Rough figures, taken from calculations and perturbed at random.

Note on interstitial gallium diffusion in yttrium aluminium garnet (Ia-3d, cubic, garnet, q = +3): 3D migration barrier with approximate hybrid DFT (HSE06) is about 1.0 eV.
Our approximate r2SCAN+rVV10 with HSE06 band edges estimate of the ΦBp for I4/mcm Mo2B(101) on C2/c Ta2O5(100) (remark: this method failed a lab check: a barrier's change between two metals on one substrate) is 3.81 eV.
We report the approximate DFT (r2SCAN) energy difference ΔE (As site in the bulk-like region of GaAs minus main interfacial site) for the AlAs/GaAs(001) heterojunction with an interfacial Te_As defect (1.56×10¹⁴ per cm²) as -0.01 eV.
If you need the (+1/+2) charge transition level below the CBM for tungsten replacing indium adjacent to interstitial fluorine in indium gallium zinc oxide (P2/m, monoclinic, an ordered alloy), approximate hybrid DFT (HSE06) gives about 0.5 eV.
